According to ML-r²SCAN+rVV10 with HSE06 band edges, trigonal La2O3(0001) covered by tetragonal ZrO2(101) has a valence offset (film less substrate) of -0.5 eV. At the ML-r²SCAN+rVV10 with HSE06 band edges level, cubic SrZrO3(110) covered by Sr3V2O8(0001) shows a valence offset (film less substrate) of -0.8 eV. According to ML-r²SCAN+rVV10 with HSE06 band edges, Pnma YScO3(100) on F-43m GaN(111)A has a valence offset (film less substrate) of -1.6 eV. At the ML-r²SCAN+rVV10 with HSE06 band edges level, KLuS2(10-14) covered by SrO2(001), lattice match 4 shows a valence offset (film less substrate) of -1.2 eV. According to ML-r²SCAN+rVV10 with HSE06 band edges, ZnO(11-20) covered by SrZnO2(001) has a valence offset (film less substrate) of 0.1 eV. According to ML-r²SCAN+rVV10 with HSE06 band edges, BiOBr(001) covered by Mg3P2(100) has a valence offset (film less substrate) of 2.5 eV. According to ML-r²SCAN+rVV10 with HSE06 band edges, In2Ge2O7(010) covered by Cu2CdSiTe4(001) has a valence offset (film less substrate) of 2.9 eV. At the ML-r²SCAN+rVV10 with HSE06 band edges level, YScO3(110) covered by cubic C(100) shows a valence offset (film less substrate) of 2.4 eV. According to ML-r²SCAN+rVV10 with HSE06 band edges, Au2O3(110) covered by ZnGa2O4(100) has a valence offset (film less substrate) of -1.3 eV. At the ML-r²SCAN+rVV10 with HSE06 band edges level, CuCl(110) covered by LaOBr(001) shows a valence offset (film less substrate) of -1.8 eV. At the ML-r²SCAN+rVV10 with HSE06 band edges level, MnO2(100) covered by SiO2(001) (P4_32_12) shows a valence offset (film less substrate) of -0.9 eV. According to ML-r²SCAN+rVV10 with HSE06 band edges, Pm-3m K3AuO(100) on R-3 BaSnF6(10-10) has a valence offset (film less substrate) of 6.4 eV. According to ML-r²SCAN+rVV10 with HSE06 band edges, Pmc21 AlInN2(110) [wurtzite (10-10)] on P63mc BeO(10-10) has a valence offset (film less substrate) of 2.4 eV. According to ML-r²SCAN+rVV10 with HSE06 band edges, BaCl2(001) covered by ZnGa2O4(100) has a valence offset (film less substrate) of -0.4 eV. According to ML-r²SCAN+rVV10 with HSE06 band edges, F-43m ScPtSb(110) on Pnma CaTiO3(001) has a valence offset (film less substrate) of 3.9 eV. At the ML-r²SCAN+rVV10 with HSE06 band edges level, BaTe3(001) covered by Y2SiO5(10-1) shows a valence offset (film less substrate) of -2.3 eV.